Estimates, from a fitted model

For each compound: ML-estimated enthalpy of formation [eV/atom]; ML-estimated highest phonon frequency [cm⁻¹]; ML-estimated Debye temperature [kelvins]; ML-estimated bulk modulus [GPa]; ML-estimated total thermal conductivity [W/(m K)]
Nb2.6Si1.4, -0.63, 434, 492, 194, 26.2
RbCa3Cl7, -2.66, 286, 229, 21.8, 1.31
Pr$_2$Ge$_2$O$_7$, -2.89, 838, 423, 126, 2.16
GdSi$_2$O$_6$, -3.38, 1083, 482, 105, 3.43
thulium niobium hydride TmNbH$_8$, -0.22, 2016, 391, 61, 10.5
CuSeO$_4$, -0.82, 937, 341, 54, 3.10
Ho$_4$Os$_3$S$_2$O$_{18}$, -2.38, 1088, 358, 123, 3.03
BaAl4O7 (space group C2/c), -3.47, 964, 511, 111, 4.00
lanthanum silicide LaSi$_4$, -0.36, 461, 414, 87, 20.4
barium sulfide Ba$_3$S$_4$, -2.06, 372, 216, 39.6, 1.02
Gd0.99Tb0.01CoO2.968, -2.60, 669, 470, 182, 5.0
cobalt aluminum selenide Co$_2$AlSe$_9$, -0.42, 356, 242, 40.8, 1.70
strontium scandium selenide SrSc$_2$Se$_4$, -2.04, 273, 273, 63, 1.85
Ag$_2$CdSiS$_4$, -0.57, 533, 230, 61, 0.56
SbBr$_5$, -0.47, 270, 107, 7.8, 0.79
barium potassium chloride BaKCl$_3$, -2.67, 212, 196, 21.9, 1.24
GeH$_8$O$_6$, -1.24, 3213, 421, 30.2, 2.11
lithium neodymium oxide LiNdO$_2$, -3.11, 552, 416, 108, 2.47
iridium iron germanide Ir$_2$FeGe, -0.21, 229, 259, 251, 16.2
Ge2OsO6, -1.59, 790, 509, 192, 9.6
Fe6ErO6, -1.73, 630, 405, 150, 2.88
InSb$_3$Cl$_{12}$, -1.03, 347, 158, 12.9, 0.477
Ge$_{0.56}$Si$_{0.44}$O$_2$, -2.48, 1069, 448, 46.4, 8.5
barium calcium nitride BaCa$_2$N$_2$, -0.88, 454, 316, 61, 2.31
GaSb2, -0.14, 212, 236, 48.1, 4.43
NBr$_3$, 0.20, 793, 121, 8.0, 1.33
lithium manganese sulfide Li$_2$Mn$_3$S$_4$, -1.19, 375, 321, 47.7, 3.03
Pr3Fe4 (space group R-3), -0.03, 228, 201, 57, 2.82
Ir$_{17}$V$_2$ intermetallic, -0.18, 221, 401, 331, 60
GdMn$_4$Ti$_8$ intermetallic, -0.17, 327, 383, 109, 7.5
SrCl$_2$H$_{12}$S$_6$, -0.54, 2652, 218, 13.1, 1.22